Properties predicted by machine learning for real and hypothetical materials

Crystal  Space group  Functional  Result
tetragonal LaBa2H7  P4_12_12, #92  ML-DFT-r2SCAN  elastic constant (C11) 77 GPa
hexagonal Y3Sc4Rh6B8  P6/mmm, #191  ML-DFT-r2SCAN  resistivity times mean free path 21.8 ×10⁻¹⁶ Ω m²